a-Fe–Ga–P (78 at.% Fe, 14 at.% Ga and 8 at.% P) was studied in ML-DFT (r2SCAN) (remark: a learned potential made the glass), where its formation energy equals 0.0 eV/atom.
Ti₃MgSe₆ [No. 164] was studied in ML-DFT (r2SCAN), where its bulk modulus equals 51 GPa.
Mn₃NiRa₄O₁₂ [No. 166] was studied in ML-hybrid DFT (HSE06), where its estimated band gap equals 1.4 eV.
Ta with Rh in solid solution (900 K) was studied in ML-DFT (r2SCAN), where its free energy of segregation to grain boundaries equals -0.6 eV.
The Caᵢ defect in Al₃SiCN₃ [No. 36] was studied in an ML model of the study of a defect (r2SCAN, against HSE06's band edges) (remark: further charges may be stable), where its defect's formation energy in mid-gap, under the growth that favours it equals 6.0 eV.
Within ML-DFT (r2SCAN), the (211) face of SnZrRa₂O₆ [No. 225] is found to have an ionization energy of 5.1 eV.
Within ML-DFT (r2SCAN), the (101) face of CdBe₁₅Si₁₆As₃₂ [No. 82] is found to have a surface energy of 1.0 J/m2.
Within an ML model of a learned potential, amorphous As58Mg29Sc13 oxynitride with 17% N is found to have a density of 3.9 g/cm³.
A dilute Ag solute in C [P63/mmc] was studied in ML-r2SCAN+rVV10, where its heat of solution from its element equals 7.6 eV.
Within ML-DFT (r2SCAN), Al/Pd site exchange in AlPd [No. 221] (charge: 0) is found to have an energy to exchange two nearby atoms of 2.1 eV.
Within ML-hybrid DFT (HSE06), Al₃PtPd [No. 156] is found to have an estimated band gap of 0.0 eV.
Within ML-DFT (r2SCAN), WNb₂Mg₄O₁₂ [No. 148] is found to have an energy of formation of -2.8 eV/atom.